Crystal; Space group; Functional; E_coh per atom [eV per atom]
C3Hf2Ti; P-3m1; ML-DFT-r2SCAN; 7.73